| crystal | symmetry | theory | remark | result |
|---|---|---|---|---|
| largely disordered Tc3Ta on amorphous Al2O3 with 4.5 O/nm² between them | - | ML-r²SCAN | a learned potential made the glass; this method failed a lab check | effective work function 4.59 eV |
| melt-quenched amorphous Si-Sc-O (cation ratio Si:Sc = 67:33) | - | ML-r²SCAN | a learned potential made the glass | estimated energy gap including band tails 4.32 eV |
| V3Pd | Pm-3n, cubic | ML-r²SCAN | - | bare plasma frequency ωpl 2.27 eV |
| melt-quenched amorphous germanium-antimony-sulfur (18 at.% Ge, 18 at.% Sb and 64 at.% S) | - | ML-HSE | a learned potential made the glass | estimated band gap (tail states excluded) 2.83 eV |